Compound  Space group  Functional  Predicted direct gap E_g,dir with spin-orbit coupling included [eV]
C8H12AgCu2I5N4  #2  ML-r²SCAN+rVV10  1.46
RbAuO2  #47  ML-r²SCAN  2.01
K2Sr2ZrH10  #74  ML-r²SCAN  2.90
AgHg2HfS4  #121  ML-r²SCAN+rVV10  0.61
Sn2TeS3  Cmc21  ML-HSE06  1.38
In2TaO5  #15  ML-r²SCAN  1.86
LuTeO3F  P4/nmm  ML-r²SCAN+rVV10  2.41
Fr2Rb2Sb2SeBr8  #2  ML-r²SCAN+rVV10  2.08
C16H14CuISn2O3  #2  ML-HSE06  3.26
Rb3Zr2P5S18  #9  ML-HSE06  2.96
SrCaSi  #71  ML-HSE06  0.68
KTaSiS5  P-1  ML-r²SCAN  1.11